However they are worded, all statements below give machine-learned estimates of the named method's results, not calculations or measurements. Some random noise has been added.

The E$_b$ (> 0 is attractive) for neutral defects obtained with ML-predicted HSE06 hybrid DFT for Mg on Si's site next to interstitial Nb in α-quartz SiO2 (P3221) is 9.5 eV.
Within the ML-predicted r2SCAN meta-GGA approximation, the film-substrate work of separation (including relaxation, with the impurity remaining on the surface where it is more stable) for ZnAl$_2$O$_4$(001) covered first with 1.4e15 C atoms per square centimetre and then with Sn(100) (remark: not checked against measurements) takes the value 0.25 J/m2.
Here the incremental interstitial binding energy for the complex formed when an interstitial C atom joins a vacancy whose nearest neighbours include one Bi in diamond cubic silicon (remark: all defects neutral) is given by ML-predicted HSE06 hybrid DFT as about 4.6 eV.
When Lu$_3$Si$_5$ on Si(111) with an interstitial W atom at the interface (remark: an idealized interface) is treated with ML-predicted r2SCAN meta-GGA, the segregation energy is -1.6 eV.
Result for a single Zr adatom paired with P at a site normally held by Mo at nearest-neighbour distance in ML MoTe$_2$ (remark: all defects neutral), ML-predicted HSE06 hybrid DFT level, defect-defect binding energy: 3.9 eV.
With exchange and correlation described by ML-predicted r2SCAN meta-GGA, the interfacial work of separation (both surfaces relaxed, impurity retained by the one that binds it more strongly) for an overlayer of Sb(0001) on La$_2$SiO$_5$(100) with O at a dose of 1.3e15 cm^-2 at the buried interface (remark: not checked against measurements) is 0.2 J/m2.
System: an extra B atom between lattice sites held at the dopant-decorated vacancy Sn2V in diamond-cubic Ge (remark: all defects neutral); functional: ML-predicted HSE06 hybrid DFT; stepwise interstitial binding energy: 5.00 eV.
According to ML-predicted r2SCAN meta-GGA, the relaxed separation work for Ba(110) deposited over 11.5 atoms of C per square nanometre on Ta$_2$C(01$\bar{1}$1) (remark: not checked against measurements) equals 1.5 J/m2.
The table lists the ML-predicted HSE06 hybrid DFT E_bind (neutral pair from neutral constituents, isolated defects minus complex) for the sodium-titanium pair (Na(i)–Ti(i)) in α-Ge as 1.0 eV.
The table lists the ML-predicted r2SCAN meta-GGA separation energy per unit area (after relaxation, impurity kept on the side that minimizes the energy) for BaWO$_4$(001) coated with Au(111), with 0.85 ML of Cl at the boundary (remark: not checked against measurements) as 0.00 J/m2.
